ML estimates (not simulated directly):

According to ML-r2SCAN, MgSiO3 (C2/c) (remark: without LO-TO splitting) has a top zone-centre optical mode of 1108 cm-1.

According to ML-r2SCAN+rVV10, CsFeSe2 (C2/c) (remark: without LO-TO splitting) has a top zone-centre optical mode of 302 cm-1.

According to ML-r2SCAN, Ca3Mg2Ge5Se6S4 (R-3m) (remark: without LO-TO splitting) has a top zone-centre optical mode of 322 cm-1.

At the ML-r2SCAN+rVV10 level, Cs3Ag3As2 (R-3m) (remark: without LO-TO splitting) shows a top zone-centre optical mode of 235 cm-1.

According to ML-r2SCAN0, Na2FeIO6 (P2_1/c) (remark: without LO-TO splitting) has a top zone-centre optical mode of 798 cm-1.

According to ML-r2SCAN, SrPtSi2 (Cmcm) (remark: without LO-TO splitting) has a top zone-centre optical mode of 367 cm-1.

According to ML-r2SCAN+rVV10, K17SrMg9OF35 (I4mm) (remark: without LO-TO splitting) has a top zone-centre optical mode of 565 cm-1.

According to ML-r2SCAN, CaMg2Ga2P4 (R-3m) (remark: without LO-TO splitting) has a top zone-centre optical mode of 376 cm-1.

At the ML-r2SCAN level, TlSiF5 (R32) (remark: without LO-TO splitting) shows a top zone-centre optical mode of 770 cm-1.

At the ML-r2SCAN+U level, CsCeMo2O8 (P-3m1) (remark: without LO-TO splitting) shows a top zone-centre optical mode of 960 cm-1.

At the ML-r2SCAN level, La3In3CoCuNi5Ge5 (P-6) (remark: without LO-TO splitting) shows a top zone-centre optical mode of 252 cm-1.

According to ML-r2SCAN, Rb2BeF4 (Pnma) (remark: without LO-TO splitting) has a top zone-centre optical mode of 863 cm-1.

According to ML-r2SCAN+rVV10, ScIn2Ag3SnGe2S12 (C2/m) (remark: without LO-TO splitting) has a top zone-centre optical mode of 398 cm-1.

According to ML-r2SCAN, As2GeO4 (Ama2) (remark: without LO-TO splitting) has a top zone-centre optical mode of 836 cm-1.

According to ML-r2SCAN, C12H14O10 (P-1) (remark: without LO-TO splitting) has a top zone-centre optical mode of 3489 cm-1.

At the ML-r2SCAN level, RbTa2SbO8 (P1) (remark: without LO-TO splitting) shows a top zone-centre optical mode of 931 cm-1.

According to ML-r2SCAN, SrMg(CO3)2 (Pmc2_1) (remark: without LO-TO splitting) has a top zone-centre optical mode of 1545 cm-1.

At the ML-r2SCAN+rVV10 level, Na3SeS2 (P-62m) (remark: without LO-TO splitting) shows a top zone-centre optical mode of 421 cm-1.

According to ML-r2SCAN+U, Mg3Ni3PdO8 (R-3m) (remark: without LO-TO splitting) has a top zone-centre optical mode of 586 cm-1.

At the ML-r2SCAN level, Ag2SbS2 (C2/m) (remark: without LO-TO splitting) shows a top zone-centre optical mode of 328 cm-1.

At the ML-r2SCAN level, Gd2ScInO6 (C2) (remark: without LO-TO splitting) shows a top zone-centre optical mode of 608 cm-1.

According to ML-r2SCANh, NdTi2NbSnO10 (P1) (remark: without LO-TO splitting) has a top zone-centre optical mode of 857 cm-1.

At the ML-r2SCAN+rVV10 level, Ac3AgSnTe7 (P6_3) (remark: without LO-TO splitting) shows a top zone-centre optical mode of 193 cm-1.

At the ML-PBE0 level, KTaO3 (Pnma) (remark: without LO-TO splitting) shows a top zone-centre optical mode of 928 cm-1.

According to ML-r2SCAN+rVV10, PoTeSe (P2_12_12_1) (remark: without LO-TO splitting) has a top zone-centre optical mode of 177 cm-1.

According to ML-r2SCAN+U, MgHgV(BiO4)2F2 (P-1) (remark: without LO-TO splitting) has a top zone-centre optical mode of 864 cm-1.

At the ML-r2SCAN level, Cu3TeS3Br (R3m) (remark: without LO-TO splitting) shows a top zone-centre optical mode of 345 cm-1.

At the ML-HSE06 level, Y2AsPO8 (P2_1/c) (remark: without LO-TO splitting) shows a top zone-centre optical mode of 1108 cm-1.

According to ML-r2SCAN+U, Li2SrSe2 (Immm) (remark: without LO-TO splitting) has a top zone-centre optical mode of 360 cm-1.

At the ML-r2SCANh level, Ba12CuSb8Pd3O36 (P-1) (remark: without LO-TO splitting) shows a top zone-centre optical mode of 755 cm-1.

According to ML-r2SCAN+rVV10, Ba3MgAs4Se4S3 (P4/mmm) (remark: without LO-TO splitting) has a top zone-centre optical mode of 379 cm-1.

According to ML-r2SCAN+U, FeMoO4Cl (P4/nmm) (remark: without LO-TO splitting) has a top zone-centre optical mode of 988 cm-1.